Estimated by a model fitted to DFT

Within ML-r²SCAN+rVV10, Pbam Y4C5(010) on Pm-3m ScAl3(110) is found to have a work of separation of 2.39 J/m².
Within ML-r²SCAN+rVV10, cubic Mo$_3$Si(110) deposited on cubic CsBr(110) (remark: this method failed a lab check: work of separation) is found to have a work of separation of 0.75 J/m².
cubic MgPd(111) deposited on orthorhombic ZrTe$_5$(010) was studied in ML-r²SCAN+rVV10, where its work of separation equals 1.23 J/m².
Within ML-r²SCAN+rVV10, cubic PtAl(110) deposited on tetragonal NbIr(100) is found to have a work of separation of 4.85 J/m².